Surrogate-model predictions

Q: What does ML-r2SCAN+rVV10 give for I4/m Zr5Te4(100) on Pm-3m Sc3InN(110)?
A: The work of separation is 1.02 J/m².

Task: estimate the ML-r2SCAN+rVV10 result for Fm-3m PbF2(110) on Fm-3m Cs2PbCl6(110).
Answer: work of separation 0.18 J/m²

Q: What does ML-r2SCAN+rVV10 give for strontium oxide (100) with an OsAs2(010) overlayer?
A: The work of separation is 0.51 J/m².

Q: What does ML-r2SCAN+rVV10 give for magnesium(0001)/barium fluoride (110) (remark: this method failed a lab check: a work of adhesion's change between two substrates)?
A: The work of separation is 0.35 J/m².

Q: What does ML-r2SCAN+rVV10 give for barium aluminate (10-10) with a calcium(111) overlayer (remark: this method failed a lab check: work of separation)?
A: The work of separation is 1.68 J/m².

Task: estimate the ML-r2SCAN+rVV10 result for cubic copper(I) iodide (110) with a niobium phosphide (101) overlayer (remark: this method failed a lab check: work of separation).
Answer: work of separation 1.42 J/m²

Task: estimate the ML-r2SCAN+rVV10 result for Pm-3m YZn(100) on Fd-3m Bi2Ru2O7(100).
Answer: work of separation 6.45 J/m²

Task: estimate the ML-r2SCAN+rVV10 result for P63/mmc ScTe(10-10) on Pnma PdGe(101).
Answer: work of separation 1 J/m²

Q: What does ML-r2SCAN+rVV10 give for Fm-3m Na2S(111) on F-43m AlAs(111)A?
A: The work of separation is 0.62 J/m².

Task: estimate the ML-r2SCAN+rVV10 result for hexagonal cadmium selenide (0001)B with an antimony telluride (0001) overlayer.
Answer: work of separation 0.39 J/m²

Q: What does ML-r2SCAN+rVV10 give for Fm-3m Al(111) on P3121 GeO2(01-11) (remark: this method failed a lab check: work of separation)?
A: The work of separation is 2.56 J/m².

Task: estimate the ML-r2SCAN+rVV10 result for osmium(0001) with a potassium(100) overlayer.
Answer: work of separation 1.15 J/m²

Q: What does ML-r2SCAN+rVV10 give for copper(100) with a dimolybdenum boride (101) overlayer?
A: The work of separation is 3.57 J/m².

Task: estimate the ML-r2SCAN+rVV10 result for cobalt chromite (100) with a lead(110) overlayer (remark: this method failed a lab check: work of separation).
Answer: work of separation 1.36 J/m²

Q: What does ML-r2SCAN+rVV10 give for AuZn(110) with a Nb4O5(101) overlayer?
A: The work of separation is 1.71 J/m².

Q: What does ML-r2SCAN+rVV10 give for rhombohedral molybdenum disulfide (0001) with an iridium(100) overlayer (remark: this method failed a lab check: work of separation)?
A: The work of separation is 1.93 J/m².